Estimates for ideal, clean interfaces

{"formula": "P42/mnm MoO2(101) on Fd-3m LiGa(111)", "xc": "surrogate r2SCAN+rVV10", "work of separation W_sep [J/m2]": 2.16}
{"formula": "tetragonal ZnGeP2(110) on a cubic MgS(100) substrate", "xc": "surrogate r2SCAN+rVV10", "work of separation W_sep [J/m2]": 0.52}
{"formula": "rhombohedral SrCN2(01-12) on an orthorhombic InOF(100) substrate", "xc": "surrogate r2SCAN+rVV10", "work of separation W_sep [J/m2]": 1.45}
{"formula": "cubic V3Ge(111) on an orthorhombic Cu2SnTe3(010) substrate", "xc": "surrogate r2SCAN+rVV10", "work of separation W_sep [J/m2]": 2.5}